Machine-learning estimates, not calculations

Task: estimate the surrogate r²SCAN+rVV10 result for face-centered cubic gold(100) on top of post-perovskite CaPtO3(110) (remark: this method failed a lab check: work of separation).
Answer: W_sep 1.7 J/m^2

Q: What does surrogate r²SCAN+rVV10 give for trigonal discandium carbide (0001) on top of tetragonal cobalt distannide (110)?
A: The W_sep is 2.5 J/m^2.

Q: What does surrogate r²SCAN+rVV10 give for titanium disilicide (021) [Cmcm] on top of hexagonal tantalum diboride (10-11)?
A: The W_sep is 2.4 J/m^2.

Task: estimate the surrogate r²SCAN+rVV10 result for orthorhombic Ag3Sn(021) on top of tetragonal Ti5Te4(110).
Answer: W_sep 0.9 J/m^2

Task: estimate the surrogate r²SCAN+rVV10 result for hexagonal magnesium diboride (10-11) on top of L12 ScRh3(110).
Answer: W_sep 3.9 J/m^2

Task: estimate the surrogate r²SCAN+rVV10 result for hexagonal molybdenum mononitride (11-20) on top of trigonal dititanium oxide (0001).
Answer: W_sep 5.9 J/m^2

Task: estimate the surrogate r²SCAN+rVV10 result for tetragonal Ta4N5(001) on top of Nowotny–Juza lithium zinc nitride (100) (remark: this method failed a lab check: work of separation).
Answer: W_sep 2.5 J/m^2

Q: What does surrogate r²SCAN+rVV10 give for hexagonal zinc sulfide (10-10) on top of trigonal hafnium diselenide (0001)?
A: The W_sep is 0.3 J/m^2.

Task: estimate the surrogate r²SCAN+rVV10 result for Fm-3m LuS(100) on Pnna GeAsSe(001) (remark: this method failed a lab check: work of separation).
Answer: W_sep 0.9 J/m^2

Task: estimate the surrogate r²SCAN+rVV10 result for cubic lead selenide (100) on top of orthorhombic germanium monosulfide (100).
Answer: W_sep 0.4 J/m^2

Q: What does surrogate r²SCAN+rVV10 give for Cmcm InI(010) on F-43m GaN(110)?
A: The W_sep is 0.8 J/m^2.

Task: estimate the surrogate r²SCAN+rVV10 result for anosovite-type tantalum(V) nitride (110) on top of cubic germanium(110).
Answer: W_sep 1.2 J/m^2